SrMnNpO5 (space group #2) / ML-r2SCAN+U+rVV10 / shear modulus G 43.4 GPa
Ti6Zn3Fe10Rh3 (space group #166) / ML-r2SCAN / shear modulus G 74 GPa
Hg3Se2F2 (space group #199) / ML-r2SCAN / shear modulus G 8.0 GPa
Mn2Co2Si3Ni2Mo (space group Cm) / ML-r2SCAN / shear modulus G 95 GPa
Mn2Pd6Cu (space group #69) / ML-r2SCAN / shear modulus G 57 GPa
HoIrPb (space group #189) / ML-r2SCAN / shear modulus G 40.8 GPa
Ba8ZnSn2Te12 (space group #59) / ML-r2SCAN+rVV10 / shear modulus G 15.5 GPa
Ca7Pr7Ni7Sb2Te22Se2 (space group #40) / ML-r2SCAN+rVV10 / shear modulus G 27.8 GPa